tetragonal Pd3Co2Fe (P4/mmm) was studied in ML-r2SCAN meta-GGA, where its unscreened plasma frequency equals 6.47 eV.
Within ML-r2SCAN meta-GGA, orthorhombic Cu2GaAlHf2 (Pmm2) is found to have an unscreened plasma frequency of 4.01 eV.
SrPt3Se4 (Pm-3n) was studied in ML-r2SCAN+rVV10, where its unscreened plasma frequency equals 1.02 eV.
trigonal Ir4Zr2GeSi (P-3m1) was studied in ML-r2SCAN meta-GGA, where its unscreened plasma frequency equals 4.29 eV.
orthorhombic In3S (Cmmm) was studied in ML-r2SCAN+rVV10, where its unscreened plasma frequency equals 5.47 eV.
hexagonal ZnV4C2S (P-6m2) was studied in ML-r2SCAN meta-GGA, where its unscreened plasma frequency equals 2.89 eV.
Within ML-r2SCAN meta-GGA, monoclinic Ca2Sr8Ba (C2/m) is found to have an unscreened plasma frequency of 1.66 eV.
Within ML-r2SCAN meta-GGA, MgNi4Zn3 (I4/mmm) is found to have an unscreened plasma frequency of 5.66 eV.